Surrogate-model predictions for materials that may not exist:

[ML-r2SCAN meta-GGA] KNp3AgBi3F25 [C2]: Young's modulus = 38 GPa
[ML-r2SCAN meta-GGA] SrAu4Mg [P-6m2]: Young's modulus = 70 GPa